Estimates for ideal, clean interfaces

Crystal; Functional; Remark; Interface separation energy [J/m^2]
L12 VRh3 (111)/trigonal MgI2 (0001) interface; ML-estimated r2SCAN+rVV10; this method failed a lab check: work of separation; 0.61
Cmcm CaTi2O4(001) on Pm-3m VTc(100); ML-estimated r2SCAN+rVV10; -; 3.12